Mn replacing Tb in tetragonal TbSF (No. 129) was studied in ML-HSE06 (remark: further charges may be stable; 4f levels left out), where its (+/0) thermodynamic transition level above the valence band edge equals 0.06 eV.